FrCr5Se8 in Cmme, temperature: 300 by ML-r2SCAN+rVV10 → isotropic average of the lattice thermal conductivity tensor at 300 K without isotopic disorder (phonon Boltzmann equation, r2SCAN meta-GGA) 3.06 W/m-K
tetragonal Mn1 Mo1 Si2 Y1 in I-4m2, tetragonal by ML-r²SCAN → predicted energy band gap 0.00 eV
Nb3Pd/SiO2 interface by ML-r²SCAN (remark: a learned potential made the glass; this method failed a lab check) → effective work function (EWF) 4.13 eV
Zr2Pd in contact with AlAs(001) by ML-r2SCAN with HSE06 band edges (remark: this method failed a lab check) → n-type barrier height 0.64 eV
ZnSiO3 in C2/c, interstitial Si by ML-HSE (remark: further charges may be stable) → ε(-1/0) − Ev 4.72 eV
trigonal Al2 Ba2 Mg2 O13 P2 Zn1 in P-3m1, trigonal, (0001) surface plane by ML-r²SCAN → specific surface energy 0.82 J m-2
triclinic I2 Pd1 Se4 Te2 in P-1, triclinic by ML-r2SCAN+rVV10 → E_form -0.13 eV atom⁻¹
melt-quenched amorphous As17Se47Te36 by ML-r2SCAN+rVV10 (remark: a learned potential made the glass) → formation energy per atom (E_form) 0.06 eV atom⁻¹
monoclinic Rb2TiF6 (rubidium hexafluorotitanate) in Cm, monoclinic by ML-r²SCAN → εs 6.9
rhombohedral As4 Bi1 Te2 in R-3m, rhombohedral, (01-12) surface plane by ML-r2SCAN+D4 → vacuum work function 4.46 eV
PbSe2 in Pa-3 by ML-HSE06 with spin-orbit coupling → predicted energy band gap 0.73 eV
film of cubic YPd3(100) on β-ThCl4(001) by ML-r2SCAN+rVV10 with HSE06 band edges (remark: this method failed a lab check) → n-type barrier height 0.96 eV
RuAl in contact with α-Ga2O3(0001) by ML-r2SCAN with HSE06 band edges (remark: this method failed a lab check) → n-type barrier height 0.35 eV
PbY3Cr2 in P63/mmc by ML-r²SCAN → incompressibility 57 GPa
Ni(001) coating on rock salt-structured KCl(110) by ML-r2SCAN+rVV10 with HSE06 band edges → n-type barrier height 2.26 eV
tetragonal CuGaS2(110) with a cubic GeTe(100) overlayer by ML-r2SCAN+rVV10 (remark: this method failed a lab check) → work per unit area to separate the interface into two free surfaces 0.47 J m-2